ML-r²SCAN+U gives Pb2WS5 (space group C2/m) a B_0 of 18.6 GPa.

ML-r²SCAN+rVV10 with HSE06 band edges predicts that ML molybdenum disulfide contacted by antimony(01-12) (remark: this method failed a lab check) has a Schottky barrier to the conduction band of 0.33 eV.

ML-HSE06 gives Si24As2At11H33O2F6 (space group P21) an estimated energy gap of 2.96 eV.

ML-r²SCAN+rVV10 predicts that a (01-12)-oriented surface of trigonal Sr4La2FeP3Ir2 (space group P-3m1, #164) has a surface energy per unit area of 0.82 J/m².